Estimates from a network trained on simulations for known or invented materials.

P-31m Li2ZrF6(10-10) on I41/amd TiO2(112); ML-r2SCAN+rVV10; shortest interatomic distance across the interface 1.95 Å
hexagonal RhTe(10-10) with a cubic LaMg(110) overlayer; ML-r2SCAN+rVV10; shortest interatomic distance across the interface 2.69 Å